Approximate values from a learned model for known or invented materials (not first-principles results):

With ML-GGA-PBEsol, we obtain for Pd2Al (#225) a bulk modulus of 165 GPa. With ML-r²SCAN, we obtain for CaTiO3 (P-1) a bulk modulus of 77 GPa.